Estimates for ideal, clean interfaces

compound, theory, remark, W_sep [J m⁻²]
cubic TbHg(110)/hexagonal VP(101̄0) interface, ML-predicted r2SCAN+rVV10, -, 2.3
P42/mnm TaO2(100) on Pm-3m NdB6(111), ML-predicted r2SCAN+rVV10, -, 1.5
fcc Ni(111)/rhombohedral RbNdSe₂(101̄1) interface, ML-predicted r2SCAN+rVV10, this method failed a lab check: work of separation, 1
L12 Ni₃Si(100)/perovskite CaSnO₃(010) interface, ML-predicted r2SCAN+rVV10, this method failed a lab check: work of separation, 2.5
R-3c Ni3C(01-12) on P63/mmc Be(0001), ML-predicted r2SCAN+rVV10, -, 4.1
Pt(001) deposited on PbWO₄(001), ML-predicted r2SCAN+rVV10, this method failed a lab check: a work of adhesion's change between two substrates, 0.8
Pnma YCuS2(001) on Fd-3m Ge(111), ML-predicted r2SCAN+rVV10, -, 0.9
Pnma MoGe2(001) on Pnma SrH2(100), ML-predicted r2SCAN+rVV10, this method failed a lab check: work of separation, 1.5
α-Ti₃SiC₂(0001)/cubic ZrB₁₂(111) interface, ML-predicted r2SCAN+rVV10, -, 8.4
cubic SrO(100)/monoclinic LaTaO₄(001) interface, ML-predicted r2SCAN+rVV10, -, 1.2
P4/nmm LaOF(101) on F-43m CdS(111)A, ML-predicted r2SCAN+rVV10, -, 0.9
cubic LaPb₃(110)/tetragonal Zr₂Si(211) interface, ML-predicted r2SCAN+rVV10, -, 2
P4/mmm TaRu(101) on P6/mmm YSi2(10-10), ML-predicted r2SCAN+rVV10, -, 3.3
orthorhombic Ca₃VN₃(100)/tetragonal HfO₂(001) interface, ML-predicted r2SCAN+rVV10, -, 1.5
rhombohedral NiS(112̄0)/cubic LaRu₂(110) interface, ML-predicted r2SCAN+rVV10, -, 2.7
tetragonal Zr₃Te(100)/ferroelectric orthorhombic HfO₂(100) interface, ML-predicted r2SCAN+rVV10, this method failed a lab check: work of separation, 1.7
C2/m PaOBr3(10-1) on Fm-3m LiF(100), ML-predicted r2SCAN+rVV10, -, 0.2
L12 VIr₃(111)/cubic YMg(111) interface, ML-predicted r2SCAN+rVV10, -, 3.5
tetragonal FePt(100)/γ-Sr₂GeSe₄(100) interface, ML-predicted r2SCAN+rVV10, this method failed a lab check: work of separation, 1.4
tetragonal SrGa₄(112)/TiO₂(110) [P4₂/mnm] interface, ML-predicted r2SCAN+rVV10, this method failed a lab check: work of separation, 1
I4/mcm KInTe2(100) on R-3m Ge4As2Te7(0001), ML-predicted r2SCAN+rVV10, -, 0.2
cubic Nb₃Pt(110)/sillenite Bi₁₂SiO₂₀(110) interface, ML-predicted r2SCAN+rVV10, this method failed a lab check: work of separation, 3.3
monoclinic ZnWO₄(010)/tetragonal BaS₃(001) interface, ML-predicted r2SCAN+rVV10, -, 0.4
cubic Ir(111)/tetragonal MoO₂(100) interface, ML-predicted r2SCAN+rVV10, -, 2.2
tetragonal AgLaOS(001)/cubic AlP(110) interface, ML-predicted r2SCAN+rVV10, -, 1.1
C15 LuIr₂(110)/cubic ScSe(100) interface, ML-predicted r2SCAN+rVV10, -, 3
trigonal BaMg₂Sb₂(0001)/cubic ZnSe(111)A interface, ML-predicted r2SCAN+rVV10, -, 0.8
anti-PbCl2-type Cs₂S(100)/hexagonal AlN(112̄0) interface, ML-predicted r2SCAN+rVV10, -, 0.5
orthorhombic NbB(010)/cubic LaMg(100) interface, ML-predicted r2SCAN+rVV10, -, 2.7
P4/nmm ZrSiS(001) on Pm-3m ZrRh3(100), ML-predicted r2SCAN+rVV10, -, 2.3
monoclinic CuAl(101̄)/rhombohedral KLaTe₂(0001) interface, ML-predicted r2SCAN+rVV10, this method failed a lab check: work of separation, 0.4
monoclinic HfZrO₄(102̄) [ferroelectric hafnia (210)]/orthorhombic ScAlN₂(100) [wurtzite (11-20)] interface, ML-predicted r2SCAN+rVV10, -, 2